Machine-learning estimates, not calculations

compound & symmetry & system & functional & result \\
\hline
α-Al2O3 & R-3c & nearest-neighbour configuration of the Nb_Al substitutional defect and Ag substituting for Al & surrogate HSE06 & defect-pair binding energy for Ag_Al(-2) + Nb_Al(+1) → Ag_Al–Nb_Al(-1) 1.2 eV \\
polar orthorhombic HfO2 & - & first-neighbour pair formed by the Li interstitial and Sc at a site normally held by Hf & ML-estimated HSE06 & binding energy (positive if they attract) (Sc_Hf(0) + Li_i(+1) → Sc_Hf–Li_i(+1)) 0.26 eV \\